Estimated by a model fitted to DFT

The 1NN complex of Si substituting for O with Cl substituting for O in beta-Ga2O3 was studied in ML-estimated HSE06, where its binding energy (positive if they attract) (Cl_O(+1) + Si_O(-2) → Cl_O–Si_O(-1)) equals 1.06 eV.
A nearest-neighbor pair of Pt at a Ge site and an Au atom occupying a Ge site in diamond-cubic Ge (Fd-3m) was studied in ML-estimated HSE06 (remark: shallow levels aren't counted), where its E(0/-1) − E_VBM equals 0.21 eV.
Within ML-predicted HSE06, a complex of N replacing a C atom and an O_C substitution in diamond is found to have a binding energy of the neutral pair of 3.74 eV.
Within ML-estimated HSE06, copper substituting for germanium paired with lutetium in place of one silicon atom in zinc-blende SiGe (an ordered alloy) (remark: shallow levels aren't counted) is found to have a position of the +1/0 level above the VBM of 0.02 eV.
Within ML-HSE06, Zr on Ge's site next to interstitial C in rutile GeO2 (P42/mnm) is found to have a pair binding energy for a Fermi level at the valence band's top of 0.35 eV.
Na_i [+1] in monoclinic ZrO2 was studied in ML-HSE06, where its migration enthalpy equals 2.29 eV.
Within ML-estimated HSE06, the Ta-on-C substitution as a nearest neighbour of the Ag-on-Si substitution in 4H-SiC (P63mc) is found to have an energy lowering upon pairing, Ag_Si(0) + Ta_C(+1) → Ag_Si–Ta_C(+1) of 1.99 eV.
The B_Y-V_Y pair in charge state -3 in YOF (rhombohedral) was studied in surrogate r2SCAN, where its rate-limiting migration barrier equals 2.42 eV.
Within surrogate HSE06, a F_i interstitial next to an extra, interstitial Fe atom in hexagonal La2O3 is found to have a binding energy for all-neutral constituents of 2.87 eV.
B on Hf's site next to Sc on Hf's site in monoclinic HfO2 (P21/c) was studied in surrogate HSE06, where its binding energy (attraction positive) for B_Hf(-2) + Sc_Hf(-1) → B_Hf–Sc_Hf(-3) equals -0.19 eV.
Within estimated HSE06, the Ni_B substitutional defect and F on the N sublattice side by side in cubic BN (remark: shallow levels aren't counted) is found to have a E_C − ε(-2/-3) of 0.09 eV.
Interstitial N and substitutional Cd on the Ga site on neighbouring sites in wurtzite GaN was studied in ML-estimated HSE06, where its defect-pair binding energy for Cd_Ga(0) + N_i(+2) → Cd_Ga–N_i(+2) equals 1.79 eV.
Au replacing a Si atom next to Zn at a Si site in diamond cubic Si was studied in estimated HSE06, where its binding energy for E_F pinned at the valence band's top equals 1.62 eV.
Vacancy-assisted Mo on Si sites (with V_Si) in NiSi (Pnma) (orthorhombic) was studied in ML-estimated r2SCAN, where its migration barrier equals 1.75 eV.
Within ML-predicted HSE06, O replacing a N atom paired with a V_O vacancy in sinoite (Si2N2O) is found to have a binding energy (positive if they attract) (O_N(-1) + v_O(-2) → O_N–v_O(-3)) of 0.51 eV.
Within ML-predicted HSE06, substitutional Zn on the Si sublattice next to Zn in place of one Si atom in β-Si3N4 is found to have a binding energy evaluated at the conduction band's bottom of -2.14 eV.